Q: What does ML-r2SCAN+U and HSE06 give for tetragonal ZrTaVO6 [P42nm, tetragonal]?
A: The optical dielectric constant is 4.78.

Task: estimate the ML-r2SCANh result for cubic Ga12ZrO20 [I23, cubic].
Answer: optical dielectric constant 3.77